# Surrogate-model predictions (not first-principles results)

We ran ML-r2SCAN+rVV10 on TiTe glass (atomic ratio Ti:Te = 14:86) (remark: a learned potential made the glass) and found that its elastic modulus is 21.6 GPa.
When GeNO glass (atomic ratio Ge:N:O = 59:30:11, 2.454 g/cm3) is calculated with ML-r2SCAN+rVV10 (remark: a learned potential made the glass), the elastic modulus is 122 GPa.
When amorphous Al56Si44 oxynitride with 28% N is calculated with ML-r2SCAN+rVV10 (remark: a learned potential made the glass), the elastic modulus is 154 GPa.
When Si–Ge–Sn–O glass (23.7 at.% Si, 7.7 at.% Ge, 2 at.% Sn and 66.7 at.% O) is calculated with ML-r2SCAN+rVV10 (remark: a learned potential made the glass), the elastic modulus is 61 GPa.
When SiCN:H glass (34 at.% Si, 18 at.% C, 18 at.% N and 30 at.% H, 2.176 g/cm3) is calculated with ML-r2SCAN+rVV10 (remark: a learned potential made the glass), the elastic modulus is 123 GPa.
We ran ML-r2SCAN+rVV10 on amorphous In52Zn22Ga21Hf5 oxide (remark: a learned potential made the glass) and found that its elastic modulus is 108 GPa.
We ran ML-r2SCAN+rVV10 on Ta–Ca–Hf–O glass (17.7 at.% Ta, 12.8 at.% Ca, 4.2 at.% Hf and 65.3 at.% O) (remark: a learned potential made the glass) and found that its elastic modulus is 88 GPa.
When GeAsTeS glass (atomic ratio Ge:As:Te:S = 39:24:4:33) is calculated with ML-r2SCAN+rVV10 (remark: a learned potential made the glass), the elastic modulus is 35.1 GPa.